Q: What does ML-r2SCAN+SOC give for Sr2Te3O8 (#15)?
A: The coefficient α of the SOC-induced valence-band spin splitting is 0.0000 eV Å.

Task: estimate the ML-r2SCAN+SOC result for Bi2TeSCl2 (#156).
Answer: coefficient α of the SOC-induced valence-band spin splitting 0.6987 eV Å